Estimated by a model fitted to DFT

{"compound": "4H-SiC", "system": "interstitial Cu adjacent to a substitutional vanadium impurity at the C site", "method": "ML-HSE06", "binding energy (positive if they attract) (between neutral defects) [eV]": 1.47}
{"compound": "polar orthorhombic HfO2", "space_group": "Pca21, orthorhombic", "system": "substitutional Ni impurity at the Hf site adjacent to a substitutional N impurity at the O site", "method": "ML-estimated HSE06", "binding energy (positive if they attract) (between neutral defects) [eV]": 2.42}